{"compound": "TiAl5", "space_group": "No. 65", "method": "ML-DFT (r2SCAN)", "absorptive part of the interband relative permittivity at 3 eV": 23.3}
{"compound": "TaNb3Mo", "space_group": "No. 2", "method": "ML-DFT (r2SCAN)", "absorptive part of the interband relative permittivity at 3 eV": 19.5}
{"compound": "ordered Sr0.25Ca0.75LaTh3N5", "space_group": "No. 194", "method": "ML-DFT (r2SCAN)", "absorptive part of the interband relative permittivity at 3 eV": 2.79}
{"compound": "YPt2Ge", "space_group": "No. 139", "method": "ML-DFT (r2SCAN)", "absorptive part of the interband relative permittivity at 3 eV": 14.7}
{"compound": "YPt2CuSi2", "space_group": "No. 164", "method": "ML-DFT (r2SCAN)", "absorptive part of the interband relative permittivity at 3 eV": 7.66}
{"compound": "Ca6In2N", "space_group": "No. 225", "method": "ML-DFT (r2SCAN)", "absorptive part of the interband relative permittivity at 3 eV": 7.8}
{"compound": "Th2PtY3", "space_group": "No. 194", "method": "ML-DFT (r2SCAN)", "absorptive part of the interband relative permittivity at 3 eV": 9.6}
{"compound": "Sn4SbTeSe2", "space_group": "No. 10", "method": "ML-r2SCAN+rVV10", "absorptive part of the interband relative permittivity at 3 eV": 15.5}
{"compound": "Zn12Cu3Rh", "space_group": "No. 123", "method": "ML-DFT (r2SCAN)", "absorptive part of the interband relative permittivity at 3 eV": 11.8}
{"compound": "CaPdIn3", "space_group": "No. 107", "method": "ML-DFT (r2SCAN)", "absorptive part of the interband relative permittivity at 3 eV": 11.3}
{"compound": "Cr2SiNi15Ge", "space_group": "P21/c", "method": "ML-DFT (r2SCAN)", "absorptive part of the interband relative permittivity at 3 eV": 13.0}
{"compound": "Yb3CaO8", "space_group": "No. 160", "method": "ML-DFT (r2SCAN)", "absorptive part of the interband relative permittivity at 3 eV": 0.448}
{"compound": "MnRhPdGa", "space_group": "I-4m2", "method": "ML-DFT (r2SCAN)", "absorptive part of the interband relative permittivity at 3 eV": 15.2}
{"compound": "Mg4Zn2CdGa", "space_group": "P21/m", "method": "ML-DFT (r2SCAN)", "absorptive part of the interband relative permittivity at 3 eV": 8.8}
{"compound": "LaRu4Ga3", "space_group": "No. 123", "method": "ML-DFT (r2SCAN)", "absorptive part of the interband relative permittivity at 3 eV": 13.7}
{"compound": "La6Np2In3Te12Pd25", "space_group": "No. 115", "method": "ML-DFT (r2SCAN)", "absorptive part of the interband relative permittivity at 3 eV": 11.7}
{"compound": "Hf3Sc3V2Ni2", "space_group": "Pmmn", "method": "ML-DFT (r2SCAN)", "absorptive part of the interband relative permittivity at 3 eV": 14.9}
{"compound": "Y2PdZn3", "space_group": "No. 194", "method": "ML-DFT (r2SCAN)", "absorptive part of the interband relative permittivity at 3 eV": 7.9}
{"compound": "MoMg3Au", "space_group": "P4/nmm", "method": "ML-DFT (r2SCAN)", "absorptive part of the interband relative permittivity at 3 eV": 15.8}
{"compound": "SrRh5Sb2", "space_group": "No. 71", "method": "ML-DFT (r2SCAN)", "absorptive part of the interband relative permittivity at 3 eV": 9.5}
{"compound": "Hf18In7SbMo8P2", "space_group": "No. 197", "method": "ML-DFT (r2SCAN)", "absorptive part of the interband relative permittivity at 3 eV": 18.7}
{"compound": "Sc2Pt2Ga3Sn", "space_group": "No. 8", "method": "ML-DFT (r2SCAN)", "absorptive part of the interband relative permittivity at 3 eV": 15.7}
{"compound": "La2MgZn2", "space_group": "No. 65", "method": "ML-DFT (r2SCAN)", "absorptive part of the interband relative permittivity at 3 eV": 7.51}
{"compound": "Sr3Pd2In9", "space_group": "Immm", "method": "ML-DFT (r2SCAN)", "absorptive part of the interband relative permittivity at 3 eV": 12.0}